Surrogate-model predictions

Task: estimate the ML-predicted r2SCAN+rVV10 result for Pm-3m Cu3Au(100) on Fm-3m CsH(110) (remark: this method failed a lab check: work of separation).
Answer: work of separation 0.98 J/m²

Task: estimate the ML-predicted r2SCAN+rVV10 result for Ir(111) on Ni2Si(100) (Co2Si structure) (remark: this method has passed no lab check, and failed one on pairs that react).
Answer: work of separation 4.24 J/m²

Q: What does ML-predicted r2SCAN+rVV10 give for Fd-3m Bi2Ir2O7(100) on I23 Bi12GeO20(100) (remark: this method failed a lab check: work of separation)?
A: The work of separation is 1.2 J/m².

Q: What does ML-predicted r2SCAN+rVV10 give for B(10-11)/hexagonal CdSe(0001)A?
A: The work of separation is 1.68 J/m².

Q: What does ML-predicted r2SCAN+rVV10 give for FeNi3(110)/RbHoS2(10-14) (remark: this method failed a lab check: work of separation)?
A: The work of separation is 1.56 J/m².

Q: What does ML-predicted r2SCAN+rVV10 give for Pnma TiSi(110) on P-3m1 La2O2S(01-11) (remark: this method failed a lab check: work of separation)?
A: The work of separation is 1.19 J/m².

Task: estimate the ML-predicted r2SCAN+rVV10 result for Cmcm CrB(010) on Fm-3m CaS(100) (remark: this method failed a lab check: work of separation).
Answer: work of separation 1.38 J/m²

Q: What does ML-predicted r2SCAN+rVV10 give for Mg2Ge(110)/RbBr(100)?
A: The work of separation is 0.33 J/m².